Rough figures, taken from calculations and perturbed at random

HfZrO4 (Pc), Al on Zr's site next to W on Hf's site, an ordered alloy | approximate HSE06 (remark: some electrons of Al_Zr–W_Hf(-4) may be the host's own) | transition level ε(3-/4-) measured from the VBM: 5.29 eV
2H-aluminium nitride, Ca replacing Al neighboring Li replacing Al | approximate HSE06 | transition level ε(0/2-) measured from the VBM: 1.71 eV